Machine-learning estimates, not calculations

ML-estimated r2SCAN+rVV10 run on NbAs2(001) on top of CrB(111) finished: work of separation = 3.4 J/m²
ML-estimated r2SCAN+rVV10 run on PdP2O6(010) on top of cubic SrZrO3(100) finished: work of separation = 1 J/m²
ML-estimated r2SCAN+rVV10 run on Y(0001) on RhSi(001) (remark: this method has passed no lab check, and failed one on pairs that react) finished: work of separation = 3.4 J/m²
ML-estimated r2SCAN+rVV10 run on LiOH(001) on top of Si(100) finished: work of separation = 0.2 J/m²
ML-estimated r2SCAN+rVV10 run on Fm-3m Au(100) on I-42d AgGaTe2(110) (remark: this method failed a lab check: work of separation) finished: work of separation = 1.3 J/m²
ML-estimated r2SCAN+rVV10 run on Fm-3m Au(110) on F-43m LiZnN(110) (remark: this method failed a lab check: work of separation) finished: work of separation = 1.7 J/m²
ML-estimated r2SCAN+rVV10 run on Cmcm Pd3S(001) on R-3m KPrO2(0001) (remark: this method failed a lab check: work of separation) finished: work of separation = 0.7 J/m²
ML-estimated r2SCAN+rVV10 run on ScPO4(100) on top of tetragonal GeO2(100) finished: work of separation = 0.3 J/m²
ML-estimated r2SCAN+rVV10 run on NbPd3(101) on top of MnO2(100) (remark: this method failed a lab check: work of separation) finished: work of separation = 3.8 J/m²
ML-estimated r2SCAN+rVV10 run on Fm-3m PrH2(110) on Pm-3m CsCl(100) (remark: this method failed a lab check: work of separation) finished: work of separation = 0.4 J/m²
ML-estimated r2SCAN+rVV10 run on Mo(111) on top of cubic ZnS(111)A (remark: this method failed a lab check: work of separation) finished: work of separation = 2.6 J/m²
ML-estimated r2SCAN+rVV10 run on Ti3AlN(111) on top of ThP(100) finished: work of separation = 2.4 J/m²
ML-estimated r2SCAN+rVV10 run on Cu3Al(100) on top of Bi2Te3(0001) (remark: this method failed a lab check: work of separation) finished: work of separation = 0.8 J/m²
ML-estimated r2SCAN+rVV10 run on V3Sb(100) on top of Th3N4(0001) (remark: this method failed a lab check: work of separation) finished: work of separation = 2.4 J/m²
ML-estimated r2SCAN+rVV10 run on Fm-3m TbAs(100) on Fddd TiSi2(010) finished: work of separation = 1.4 J/m²
ML-estimated r2SCAN+rVV10 run on Ta5N6(0001) on top of Co2AlSi2(0001) finished: work of separation = 2.7 J/m²
ML-estimated r2SCAN+rVV10 run on Cmcm Hf3AlN(021) on P63/mmc Co(0001) finished: work of separation = 4.5 J/m²
ML-estimated r2SCAN+rVV10 run on WC(11-20) on top of NbIr(100) finished: work of separation = 5.4 J/m²
ML-estimated r2SCAN+rVV10 run on HfIr3(100) on top of Ti5Te4(100) finished: work of separation = 2.8 J/m²
ML-estimated r2SCAN+rVV10 run on Pb(111) on MgTiO3(10−14) (remark: this method failed a lab check: a work of adhesion's change between two substrates) finished: work of separation = 0.5 J/m²
ML-estimated r2SCAN+rVV10 run on ZnIn2Se4(100) on top of RbMnF3(100) finished: work of separation = 0.3 J/m²
ML-estimated r2SCAN+rVV10 run on ThTe(100) on top of CoSn2(110) finished: work of separation = 3.3 J/m²
ML-estimated r2SCAN+rVV10 run on ScGe2(010) on top of Nb2AlC(0001) finished: work of separation = 4.6 J/m²
ML-estimated r2SCAN+rVV10 run on Ti3AlC(111) on top of Ti3InN(110) finished: work of separation = 4.4 J/m²